Sr₂Mg₂In [Cmmm]
functional: ML-r2SCAN meta-GGA
absorption of a small sphere in water (400 to 700 nm): 29.3 μm²/μm³

Zr₂VCu₂Ru₂W [P31m]
functional: ML-r2SCAN meta-GGA
absorption of a small sphere in water (400 to 700 nm): 10.1 μm²/μm³

YRh₂B₂ [I4/mmm]
functional: ML-r2SCAN meta-GGA
absorption of a small sphere in water (400 to 700 nm): 17.9 μm²/μm³

Y₃Co₈Zn [R3m]
functional: ML-r2SCAN meta-GGA
absorption of a small sphere in water (400 to 700 nm): 15.4 μm²/μm³

La3Ga2Si4 [C2/m]
functional: ML-r2SCAN meta-GGA
absorption of a small sphere in water (400 to 700 nm): 17.2 μm²/μm³

CaMg₅Ni₂ [Immm]
functional: ML-r2SCAN meta-GGA
absorption of a small sphere in water (400 to 700 nm): 17.9 μm²/μm³

Ge14As2Pd7Pt8Au [Pmc21]
functional: ML-r2SCAN meta-GGA
absorption of a small sphere in water (400 to 700 nm): 13.4 μm²/μm³

MgRhY₁₁ [C2/m]
functional: ML-r2SCAN meta-GGA
absorption of a small sphere in water (400 to 700 nm): 22.1 μm²/μm³

BaSc₄In₅ [P4/mmm]
functional: ML-r2SCAN meta-GGA
absorption of a small sphere in water (400 to 700 nm): 17.7 μm²/μm³

K₄La₄Zr₃V₉ [Pmm2]
functional: ML-r2SCAN meta-GGA
absorption of a small sphere in water (400 to 700 nm): 16.9 μm²/μm³

MgIn6Ge [P31m]
functional: ML-r2SCAN meta-GGA
absorption of a small sphere in water (400 to 700 nm): 4.56 μm²/μm³

Al6Fe6Se13 [Fd-3m]
functional: ML-r2SCAN meta-GGA
absorption of a small sphere in water (400 to 700 nm): 6.53 μm²/μm³